Surrogate-model predictions for real and hypothetical materials (not first-principles results).

With ML-r²SCAN, we obtain for Mg8Ni2In (C2/m, monoclinic) a width of the energy range where the principal components of Re ε differ in sign of 0.000 eV.